Approximate values from a learned model for real and hypothetical materials (not first-principles results).

[ML-r²SCAN+rVV10 with HSE06 band edges] P63/mmc InGaO3 (10-10) contacted by P63/mmc Ti2AlN (0001) (remark: this method failed a lab check): electron barrier = 0.1 eV
[ML-r²SCAN+rVV10 with HSE06 band edges] P4mm BaTiO3 (110) contacted by Pm-3n Nb3Te (111) (remark: this method failed a lab check): electron barrier = 0.0 eV
[ML-r²SCAN+rVV10 with HSE06 band edges] F-43m InSb (110) contacted by P42/mnm RuO2 (100), fit 2 (remark: this method failed a lab check): electron barrier = 0.0 eV
[ML-r²SCAN+rVV10 with HSE06 band edges] I4/mmm VNi3(101) on R-3m KPrS2(10-14) (remark: this method failed a lab check; 4f levels left out): electron barrier = 0.5 eV
[ML-r²SCAN+rVV10 with HSE06 band edges] C2/c SrGeO3 (100) contacted by P4/mmm TiAl (110), fit 3 (remark: this method failed a lab check): electron barrier = 0.5 eV
[ML-r²SCAN+rVV10 with HSE06 band edges] Pca21 HfO2 (110) contacted by Pm-3m YZn (110), fit 3 (remark: this method failed a lab check): electron barrier = 1.3 eV
[ML-r²SCAN+rVV10 with HSE06 band edges] P4/nmm LaOF (101) contacted by P63/mmc Sr (10-11) (remark: this method failed a lab check): electron barrier = 1.5 eV
[ML-r²SCAN+rVV10 with HSE06 band edges] Fm-3m NaH (100) contacted by Fm-3m TiC (100), fit 2 (remark: this method failed a lab check): electron barrier = 2.5 eV
[ML-r²SCAN+rVV10 with HSE06 band edges] I4/mcm Pt3Ge(112) on Aea2 Si2CN4(100) (remark: this method failed a lab check): electron barrier = 3.9 eV
[ML-r²SCAN+rVV10 with HSE06 band edges] R-3c CaCO3 (10-14) contacted by Pnma Ru4Si3 (001) (remark: this method failed a lab check): electron barrier = 3.3 eV
[ML-r²SCAN+rVV10 with HSE06 band edges] P-3m1 SnS2 (0001) contacted by P4/mmm CoPt (001) (remark: this method failed a lab check): electron barrier = 0.7 eV
[ML-r²SCAN+rVV10 with HSE06 band edges] Fm-3m HfO2 (110) contacted by P63/mmc V2AlC (0001) (remark: this method failed a lab check): electron barrier = 1.0 eV
[ML-r²SCAN+rVV10 with HSE06 band edges] R-3m RbNdO2 (10-14) contacted by Pbcn FeAl3Si2 (001) (remark: this method failed a lab check; 4f levels left out): electron barrier = 0.7 eV
[ML-r²SCAN+rVV10 with HSE06 band edges] P-1 HfZrO4 (101) [baddeleyite (-101)] contacted by Pm-3m Pd3Sn (100) (remark: this method failed a lab check): electron barrier = 2.2 eV
[ML-r²SCAN+rVV10 with HSE06 band edges] Fm-3m BaSe (100) contacted by Pm-3n V3Sn (111) (remark: this method failed a lab check): electron barrier = 0.3 eV
[ML-r²SCAN+rVV10 with HSE06 band edges] P21/c DyNbO4 (100) contacted by I4/mmm In (101) (remark: this method failed a lab check; 4f levels left out): electron barrier = 0.6 eV
[ML-r²SCAN+rVV10 with HSE06 band edges] I41/amd YVO4 (100) contacted by R-3m As (0001) (remark: this method failed a lab check): electron barrier = 0.4 eV
[ML-r²SCAN+rVV10 with HSE06 band edges] I4/mmm SnF4 (001) contacted by Pm-3m TmAu (100) (remark: this method failed a lab check; 4f levels left out): electron barrier = -0.1 eV
[ML-r²SCAN+rVV10 with HSE06 band edges] Pnma CaSc2O4 (001) contacted by C2/m NbSb2 (001) (remark: this method failed a lab check): electron barrier = 1.1 eV
[ML-r²SCAN+rVV10 with HSE06 band edges] Fm-3m NaCl (100) contacted by P6/mmm TaB2 (0001) (remark: this method failed a lab check): electron barrier = 2.3 eV
[ML-r²SCAN+rVV10 with HSE06 band edges] Fm-3m Rb2Te (111) contacted by P63/mmc AuSn (10-10) (remark: this method failed a lab check): electron barrier = 1.0 eV
[ML-r²SCAN+rVV10 with HSE06 band edges] R-3 ZnSnF6 (01-12) contacted by Fm-3m Ni (100) (remark: this method failed a lab check): electron barrier = 0.4 eV
[ML-r²SCAN+rVV10 with HSE06 band edges] I-42m Cu2CdSnS4 (001) contacted by I4/m Nb5Se4 (100) (remark: this method failed a lab check): electron barrier = 0.2 eV
[ML-r²SCAN+rVV10 with HSE06 band edges] F-43m AlP (100) contacted by P4/mmm FePd (001) (remark: this method failed a lab check): electron barrier = 1.0 eV
[ML-r²SCAN+rVV10 with HSE06 band edges] Pn-3m Cu2O (111) contacted by Pm-3m LaPd3 (110) (remark: this method failed a lab check): electron barrier = 0.8 eV
[ML-r²SCAN+rVV10 with HSE06 band edges] P-3m1 Mg3Sb2 (0001) contacted by Fd-3m ZrW2 (111) (remark: this method failed a lab check): electron barrier = 0.0 eV
[ML-r²SCAN+rVV10 with HSE06 band edges] P-6m2 NbN(10-11) on P42/mnm CoF2(100), fit 3 (remark: this method failed a lab check): electron barrier = 2.2 eV
[ML-r²SCAN+rVV10 with HSE06 band edges] Fm-3m TiN(100) on R-3c GaF3(10-14) (remark: this method failed a lab check): electron barrier = 1.2 eV
[ML-r²SCAN+rVV10 with HSE06 band edges] Cmcm SrSn(111) on I4/mmm Bi2S2Se(101) (remark: this method failed a lab check): electron barrier = -0.6 eV
[ML-r²SCAN+rVV10 with HSE06 band edges] R-3 NaBiO3 (0001) contacted by Im-3m Cs (111) (remark: this method failed a lab check): electron barrier = -0.7 eV
[ML-r²SCAN+rVV10 with HSE06 band edges] R-3c LaAlO3 (10-14) contacted by R32 Ni3Se2 (10-11) (remark: this method failed a lab check): electron barrier = 1.8 eV
[ML-r²SCAN+rVV10 with HSE06 band edges] P-62m TaN(11-20) on F-43m TiCoSb(100) (remark: this method failed a lab check): electron barrier = 0.7 eV